compound, space group, case, functional, formation energy [eV]
Ni2W(CN)8, I4/mcm, "neutral N vacancy, N-rich", ML-r²SCAN, 3.51
rhombohedral Cu2 Hf15 Hg2 Sb1, "R-3c, No. 167", "neutral vacant Hg site, Hg-rich", ML-r2SCAN+rVV10, 3.20
hexagonal Al3 Mg1, "P6_3/mmc, No. 194", "neutral vacant Mg site, Mg-rich", ML-r²SCAN, 0.78
La3Mg2In, P4/mmm, "neutral Mg vacancy, Mg-rich", ML-GGA-PBEsol, 1.14